Within ML-r2SCAN+rVV10 with HSE06 band edges, I-42d CuGaS2(103) on top of P-3m1 BaMg2P2(0001) is found to have a band offset VBM(CuGaS2) − VBM(BaMg2P2) of -0.09 eV.
BaY2Se2Te2 in Pnma (temperature: 300) was studied in ML-r2SCAN+rVV10, where its directionally averaged lattice thermal conductivity κl at room temperature for a monoisotopic composition (Peierls–Boltzmann equation, r2SCAN) equals 2.12 W/m-K.